Estimated by a model fitted to DFT

crystal & theory & W_sep [J m⁻²] \\
\hline
IrGe₄ (10-11)/Zr (10-10) junction & ML-predicted r²SCAN+rVV10 & 3.51 \\